Surrogate-model predictions

Calculations on Fm-3m TaC(100) on I-4 Ni3P(100) with surrogate r2SCAN+rVV10 yield a work of interfacial separation of 2.9 J/m^2.

Calculations on an I-42m V3S (100)/Fd-3m Si (110) junction with surrogate r2SCAN+rVV10 (remark: this method failed a lab check: work of separation) yield a work of interfacial separation of 3.1 J/m^2.